Rough figures, taken from calculations and perturbed at random

bixbyite In2O3, interstitial Ca (Ca_{i}) diffusion, q = +2 / approximate DFT (r2SCAN) / 3D migration barrier 1.43 eV
rutile TiO2, interstitial Ag (Ag_{i}) diffusion, q = +2, unpaired electrons: 1 / approximate hybrid DFT (HSE06) (remark: The test that the top is a first-order saddle didn't settle) / [0 0 1] migration barrier 0.44 eV
GeO2 in P3121, K migration by the interstitial mechanism, α-quartz, charge +1 / approximate hybrid DFT (HSE06) / [0 0 1] migration barrier 0.25 eV
MoS2 in P63/mmc, Hf migration by the interstitial mechanism, bulk 2H, charge 0 / approximate DFT (r2SCAN) (remark: In r2SCAN a form with the displaced host atom further from the guest, or the host further rearranged, lies up to 0.3 eV below the lowest compact form; If the spin changes on the way, to 2 unpaired electrons, the barrier in r2SCAN could be as low as 1.14 eV) / migration barrier within the (0 0 1) plane 1.23 eV
zincblende BN, vacancy-assisted diffusion of substitutional Mg on B sites, q = -4 / approximate hybrid DFT (HSE06) (remark: The guest and the vacancy have formal charges of one sign, so they may repel, and be kept together only by the definition) / 3D migration barrier 3.3 eV
wurtzite BeO, vacancy-assisted diffusion of substitutional Ti on Be sites, q = 0 / approximate hybrid DFT (HSE06) / migration barrier within the (0 0 1) plane 2.49 eV
C54 TiSi2, interstitial B (B_{i}) diffusion / approximate DFT (r2SCAN) / [1 1 0] migration barrier 1.51 eV
zincblende ZnTe, vacancy-assisted diffusion of substitutional Sn on Zn sites, q = 0 / approximate hybrid DFT (HSE06) / 3D migration barrier 1.35 eV